Neural-network predictions for real and hypothetical materials

When a neutral missing sulfur atom (V_S) in orthorhombic Pt2SiS2 (space group Pbcn) (S-rich) is calculated with ML-r²SCAN+rVV10, the E_form is 3.05 eV.
When a neutral S vacancy in BiInS3 (space group R3m) (S-rich) is calculated with ML-r²SCAN+rVV10, the E_form is 1.93 eV.